Approximate values: calculated results with some random noise added.

For the shift in band alignment of Al0.25Ga0.75As with respect to GaAs of the Al0.25Ga0.75As/GaAs(001) heterojunction with an interfacial Sb_As defect (impurity sheet density 0.78×10¹⁴ cm⁻²), approximate DFT-r2SCAN yields about 0.00 eV.
For the Si0.5Ge0.5/Si(001) heterostructure with an interfacial Ge or Si atom replaced by N (impurity sheet density 1.69×10¹⁴ cm⁻²) (remark: another sort of site lies lower; the alloy is an ordered stand-in), the approximate DFT-r2SCAN band offset shift (Si0.5Ge0.5 − Si) is 0.02 eV.
The approximate DFT-r2SCAN number for the shift in band alignment of In0.5Al0.5As with respect to In0.5Ga0.5As of the In0.5Al0.5As/In0.5Ga0.5As(001) heterojunction with an interfacial Cl interstitial (impurity sheet density 1.44×10¹⁴ cm⁻²) is 0.0 eV.
The band offset shift (Si0.75Ge0.25 − Si) that approximate DFT-r2SCAN assigns to the Si0.75Ge0.25/Si(110) heterostructure with an interfacial Ge or Si atom replaced by C (impurity sheet density 1.19×10¹⁴ cm⁻²) (remark: the alloy is an ordered stand-in) is -0.01 eV.
Based on approximate DFT-r2SCAN, the change in the band-edge discontinuities (germanium minus Si0.25Ge0.75) for interstitial oxygen at the interface of germanium grown on (001)-oriented Si0.25Ge0.75 (impurity sheet density 1.59×10¹⁴ cm⁻²) (remark: the alloy is an ordered stand-in) is estimated at -0.09 eV.
The shift in band alignment of In0.25Ga0.75As with respect to GaAs obtained with approximate DFT-HSE06 for Sc substituting for Ga or In at the In0.25Ga0.75As/GaAs(001) interface (impurity sheet density 1.56×10¹⁴ cm⁻²) is 0.03 eV.
The table lists the approximate DFT-r2SCAN change in the band-edge discontinuities (silicon minus Si0.75Ge0.25) for Pb in place of Ge or Si at the interface of Si on Si0.75Ge0.25(001) (0.83×10¹⁴ per cm²) (remark: the alloy is an ordered stand-in) as about -0.02 eV.
Approximate DFT-r2SCAN predicts the shift in band alignment of Al0.25Ga0.75N with respect to GaN for the Al0.25Ga0.75N/GaN(0001) heterojunction with an interfacial Sb_N defect (impurity sheet density 0.71×10¹⁴ cm⁻²) to be -0.09 eV.
If you need the shift in band alignment of Al0.25Ga0.75N with respect to GaN for In in place of Al or Ga at the interface of Al0.25Ga0.75N on GaN(0001) (2.85×10¹⁴ per cm²), approximate DFT-r2SCAN gives about -0.10 eV.
Based on approximate DFT-r2SCAN, the shift in band alignment of AlAs with respect to GaAs for In substituting for Al or Ga at the AlAs/GaAs(001) interface (impurity sheet density 1.56×10¹⁴ cm⁻²) is estimated at -0.01 eV.
Note that the approximate DFT-r2SCAN band offset shift (Si0.75Ge0.25 − Si) for C in place of Ge or Si at the interface of Si0.75Ge0.25 on Si(001) (1.69×10¹⁴ per cm²) (remark: the alloy is an ordered stand-in) is about 0.00 eV.
If you need the shift in band alignment of Al0.5Ga0.5As with respect to GaAs for In substituting for Al or Ga at the Al0.5Ga0.5As/GaAs(001) interface (impurity sheet density 1.56×10¹⁴ cm⁻²), approximate DFT-r2SCAN gives 0.00 eV.
For the band offset shift (GaAs − Ge) for substitutional Si on the Ge site at the GaAs/Ge(110) interface (impurity sheet density 1.46×10¹⁴ cm⁻²), the approximate DFT-HSE06 value is about -0.03 eV.
With the approximate DFT-HSE06 functional, the shift in band alignment of In0.5Ga0.5P with respect to GaAs for N substituting for As or P at the In0.5Ga0.5P/GaAs(001) interface (impurity sheet density 1.56×10¹⁴ cm⁻²) works out to 0.0 eV.
For a system consisting of Se in place of Ge at the interface of GaAs on Ge(110) (1.46×10¹⁴ per cm²), the approximate DFT-r2SCAN band offset shift (GaAs − Ge) is 0.38 eV.
We consider Bi substituting for As or P at the In0.5Al0.5As/InP(001) interface (impurity sheet density 1.43×10¹⁴ cm⁻²), for which the approximate DFT-HSE06 shift in band alignment of In0.5Al0.5As with respect to InP is -0.03 eV.
In the approximate DFT-r2SCAN description of B substituting for Ga or In at the In0.25Ga0.75As/GaAs(001) interface (impurity sheet density 0.78×10¹⁴ cm⁻²), the shift in band alignment of In0.25Ga0.75As with respect to GaAs is 0.01 eV.
